These calculated values have been blurred a little, so none is exact.

For the vacancy-N pair (Vac(Zn)–N(O)) in wurtzite ZnO (P63mc) (remark: N_O–v_Zn can rearrange into a lower defect), the approximate hybrid DFT (HSE06) binding energy for N(O)^× + Vac(Zn)′′ ⇌ (N(O)-Vac(Zn))′′ (positive if bound) is 0.56 eV.
For the Cd-C pair (Cd(Ga)–C(Ga)) in wurtzite GaN (P63mc), the binding energy for Fermi level in the middle of the gap (positive if bound) at the approximate hybrid DFT (HSE06) level of theory is 1.43 eV.
The binding energy for Re(Mo)^× + Vac(Mo)′′ ⇌ (Re(Mo)-Vac(Mo))′′ (positive if bound) obtained with approximate DFT (r2SCAN) for the vacancy-Re pair (Vac(Mo)–Re(Mo)) in 2H-MoS2 (remark: the donor level of Re_Mo is probably too deep) is 0.8 eV.
According to approximate DFT (r2SCAN), the binding energy for Cl(S)^• + F(S)^• ⇌ (Cl(S)-F(S))^•• (positive if bound) for the F-Cl pair (F(S)–Cl(S)) in 2H-MoS2 (P63/mmc) (remark: Cl_S–F_S(+2) has its parts in two layers) equals about -0.5 eV.
The approximate DFT (r2SCAN) value of the binding energy for Ti(Hf)^× + Vac(O)^• ⇌ (Ti(Hf)-Vac(O))^• (positive if bound) for the vacancy-Ti pair (Vac(O)–Ti(Hf)) in zircon-type HfSiO4 is about 0.56 eV.
Here the binding energy for N(O)^••• + Si(Al)^• ⇌ (N(O)-Si(Al))^•••• (positive if bound) for the Si-N pair (Si(Al)–N(O)) in rhombohedral LaAlO3 (R-3c) is given by approximate PBE0 as 0.10 eV.
Our approximate DFT (r2SCAN) estimate of the binding energy for B(Si)^× + Zr(Si)^× ⇌ (B(Si)-Zr(Si))^× (positive if bound) for the Zr-B pair (Zr(Si)–B(Si)) in quartz (SiO2) (P3221) is about 0.45 eV.
Note that the approximate PBE0 binding energy for Zr(Al)^× + Zr(Al)^× ⇌ (Zr(Al)-Zr(Al))^× (positive if bound) for the Zr-Zr pair (Zr(Al)–Zr(Al)) in sapphire (Al2O3) is 1.5 eV.
Question: For the H-Si pair (H(i)–Si(Ga)) in CuAu-type In0.5Ga0.5As (ordered alloy structure), what is the binding energy for Si(Ga)^• + H(i)^• + 2 e⁻ ⇌ (Si(Ga)-H(i))^× (positive if bound) in approximate hybrid DFT (HSE06)? Answer: about 0.7 eV.
For the binding energy for N(O)^× + Ti(Ga)^• ⇌ (N(O)-Ti(Ga))^• (positive if bound) for the Ti-N pair (Ti(Ga)–N(O)) in beta-Ga2O3 (C2/m), the approximate DFT (r2SCAN) value is -0.39 eV.
The approximate hybrid DFT (HSE06) result for the binding energy for Fermi level in the middle of the gap (positive if bound) of the Ta-Ca pair (Ta(Hf)–Ca(Hf)) in baddeleyite-type HfO2 is about 0.5 eV.
